Rough figures, taken from calculations and perturbed at random.

The approximate r2SCAN meta-GGA data give the metastable transition level above valence band (-2/-3) for C on O's site next to N on O's site in HfO2 (Pca21) as about 3.02 eV.
For the segregation energy from the bulk for the B-on-Si defect in atomic layer 2 (site 2, next to 4 Si atoms) of the Si/amorphous Ni0.50Si0.50 junction, sample 3, the approximate r2SCAN (VASP, relaxed, k points: 4) value is about -0.31 eV.
Based on approximate r2SCAN+rVV10, the unrelaxed work of separation for an In (101) contact to 1L-HfSe2 is estimated at about 0.7 J/m².
The approximate HSE06 hybrid DFT number for the metastable transition level above valence band (0/-1) of substitutional Cl on the O site paired with substitutional Ga on the Zr site in monoclinic zirconium(IV) oxide is 5.19 eV.
System: the Ga0.125Al0.875As/AlP0.6875As0.3125 heterojunction, pseudomorphic on GaAs(001); functional: approximate HSE06 + SOC; hole barrier from the first layer into the second: about 0.23 eV.
Density functional theory with approximate HSE06 hybrid DFT puts the transition level below conduction band (-2/-3) for substitutional Si on the Hf site paired with substitutional W on the Hf site in monoclinic hafnium(IV) oxide (P21/c) (remark: some electrons of Si_Hf–W_Hf(-3) may be the host's own) at about -0.37 eV.
Approximate r2SCAN meta-GGA | Ga on Si's site next to interstitial F in diamond cubic Si (Fd-3m) | binding energy (positive if they attract) (Ga_Si(-1) + F_i(+1) → Ga_Si–F_i(0)) | about 0.79 eV
Question: For Mg0.1875Zn0.8125O/ZnO on ZnO(10−10) (remark: this method failed a lab check: barrier for holes), what is the hole barrier from the first layer into the second in approximate HSE06 + SOC? Answer: about -0.29 eV.
Density functional theory with approximate HSE06 hybrid DFT puts the binding energy (positive if they attract) (between neutral defects) for substitutional In on the Ga site paired with substitutional O on the N site in gallium mononitride (GaN) at about -0.30 eV.
If you need the segregation energy (from the interior of Ge) for B_Ge or B_Si at the Ge/Si(111) interface (incorporated dose: 1.95x10^14 at/cm2), approximate r2SCAN meta-GGA gives about 0.1 eV.
For Pd diffusing interstitially in germanium (Ge) (q=0), we find the approximate HSE06 hybrid DFT migration barrier (in all three dimensions) to be about 0.19 eV.
Method: approximate r2SCAN meta-GGA; property: energy relative to the main interface site (in place of P, in the second atomic layer of InP); structure: C replacing As or P at the interface of In0.5Ga0.5As grown on InP(001) (incorporated dose: 1.43x10^14 at/cm2); value: 0.05 eV.
Approximate r2SCAN meta-GGA | diffusion of the Ge(Si)-V(Si) complex in C54 titanium disilicide | migration barrier (along [3 -1 0]) | 1.1 eV
The approximate HSE06 hybrid DFT result for the migration barrier (in all three dimensions) of diffusion of the Fe(Ga)-V(Ga) complex in gallium monoarsenide (GaAs) (q=-3, unpaired electrons: 5) is 1.84 eV.
In this work, the metastable transition level below conduction band (+1/0) for the H interstitial in cubic yttrium sesquioxide at the approximate HSE06 hybrid DFT level is about 0.77 eV.
